Machine-learning estimates for materials that may not exist (not simulated directly):

crystal & space group & method & result \\
\hline
C$_{16}$H$_{15}$Pb$_{3}$O$_{3}$S & P$\bar{1}$, #2 & ML-r2SCAN+rVV10 shifted to the HSE06 gap & optical birefringence (λ → ∞) 0.221 \\
V$_{2}$Zn$_{2}$BaS$_{8}$ & P$\bar{3}$, #147 & ML-r2SCAN & vibrational part of the static dielectric constant 5.9 \\